Q: What does ML-rev-vdW-DF2 give for Sn2SbTe in P4/mmm?
A: The ΔEf is -0.11 eV atom⁻¹.

Q: What does ML-HSE06 with spin–orbit coupling give for InAs0.75Sb0.25/In0.125Ga0.875Sb on InP(001) (remark: this method failed a lab check)?
A: The conduction band step from InAs0.75Sb0.25 to In0.125Ga0.875Sb is 0.86 eV.

Q: What does ML-r²SCAN give for Sb3Ti8N6 in P4/mmm?
A: The estimated bandgap is 0.00 eV.

Q: What does an ML model of a dielectric-dependent hybrid with spin–orbit coupling give for K0.5Ag0.5TaO3/BaSnO3 on SrSnO3(001) (remark: this method failed a lab check)?
A: The valence band step from BaSnO3 to K0.5Ag0.5TaO3 is 0.64 eV.